Q: What does an ML model of a dielectric-dependent hybrid + SOC give for NaPaO3/AgNbO3 on KTaO3(001) (remark: this method failed a lab check)?
A: The valence band offset Ev(first layer) − Ev(second layer) is -0.89 eV.

Q: What does ML-r2SCAN+rVV10 with HSE06 band edges give for TiN(001) on K-ended KMgF3(001) (cubic perovskite structure)?
A: The Schottky barrier to the conduction band is 3.04 eV.

Task: estimate the ML-r2SCAN+U, with HSE06's ε∞ result for Cr2Ti3SnO11 in I4mm.
Answer: ε(0) 39.0

Task: estimate the ML model of the study of a defect (r2SCAN, against HSE06's band edges) result for an O interstitial in triclinic C20H15N2OP in P-1, no. 2 (remark: further charges may be stable).
Answer: defect formation energy at mid-gap under the most favorable growth conditions 1.93 eV